# Values estimated by a neural network (not calculations)

## lanthanum hexaboride/β-Ga₂O₃ (001) Schottky junction
ML-r²SCAN with HSE06 band edges results
remark: this method failed a lab check
electron barrier: 0.01 eV

## Al1 Cu1 In2 Te4 [I4̄, No. 82], (100) facet
ML-r²SCAN+rVV10 results
surface energy: 0.54 J/m2

## P3₁21 beryllium fluoride (101̄1)/P6₃mc zinc oxide (0001)A heterojunction
ML-r²SCAN+rVV10 with HSE06 band edges results
valence offset (film less substrate): -3.91 eV

## Mn2 O6 Si1 Sn1 [P1̄, No. 2]
ML-r²SCAN+U results
energy of formation: -2.31 eV/atom